Estimates, from a fitted model

For each compound: ML-estimated bandgap [eV]; ML-estimated static dielectric constant
Zr2K3As5O18: 4.92 10
VTlTeO3: 1.90 19
Ga2LaO12P3: 6.49 9
Cd0.93Mg0.07Te: 1.66 10
Ag2O4Si0.85Ge0.15Cd: 2.38 10
Cs2AgBi0.46Sb0.54Br6: 2.14 13
Rb3Sb2Cl0.06Br8.94: 2.44 14
tetragonal boron oxyfluoride (BOF) (P4/nmm): 10.00 3.9